Neural-network predictions for real and hypothetical materials.

Cu$_{3}$O$_{12}$Rb$_{2}$Se$_{4}$ (P-1)
functional: ML-r2SCAN
effective mass (holes): 16.9 m_0

Au$_{2}$MgS$_{2}$ (P4$_{1}$2$_{1}$2)
functional: ML-r2SCAN+rVV10
effective mass (holes): 0.86 m_0